Machine-learning estimates, not calculations

{"compound": "rutile SnO2", "space_group": "P42/mnm", "system": "In on Sn's site next to Li on Sn's site", "method": "ML-DFT-HSE06", "binding energy of the complex for Fermi energy at mid-gap (energy released on pairing) [eV]": 0.12}
{"compound": "α-Al2O3", "space_group": "R-3c", "system": "N on O's site next to interstitial Co", "method": "ML-DFT-HSE06", "binding energy of the complex for neutral pair from neutral constituents (energy released on pairing) [eV]": 4.78}
{"compound": "sinoite (disilicon dinitride oxide)", "system": "As-on-O substitution adjacent to a Ti-on-Si substitution", "method": "ML-DFT-HSE06", "binding energy of the complex for (As_O–Ti_Si)⁻¹ from As_O⁻¹ + Ti_Si⁰ (energy released on pairing) [eV]": 0.45}
{"compound": "cubic diindium trioxide", "system": "As-on-O substitution adjacent to the In vacancy", "method": "ML-predicted DFT-HSE06", "binding energy of the complex for neutral pair from neutral constituents (energy released on pairing) [eV]": 5.3}
{"compound": "diamond cubic Si", "space_group": "Fd-3m", "system": "Mo on Si's site next to a vacancy of Si", "method": "ML-predicted DFT-HSE06", "binding energy of the complex for (Mo_Si–V_Si)⁻² from Mo_Si⁰ + V_Si⁻² (energy released on pairing) [eV]": 2.58}
{"compound": "α-quartz silicon(IV) oxide", "system": "Fe-on-Si substitution adjacent to a S-on-O substitution", "method": "estimated DFT-HSE06", "binding energy of the complex for (Fe_Si–S_O)⁺² from Fe_Si⁺¹ + S_O⁺¹ (energy released on pairing) [eV]": 2.36}
{"compound": "carbon", "space_group": "No. 227", "system": "substitutional Al impurity adjacent to the O interstitial", "method": "estimated DFT-HSE06", "binding energy of the complex for (Al_C–O_i)⁻¹ from Al_C⁻¹ + O_i⁰ (energy released on pairing) [eV]": 0.91}
{"compound": "beta-Ga2O3", "space_group": "C2/m", "system": "Mo on Ga's site next to Ti on Ga's site", "method": "ML-predicted DFT-HSE06", "binding energy of the complex for (Mo_Ga–Ti_Ga)⁺¹ from Mo_Ga⁰ + Ti_Ga⁺¹ (energy released on pairing) [eV]": 0.06}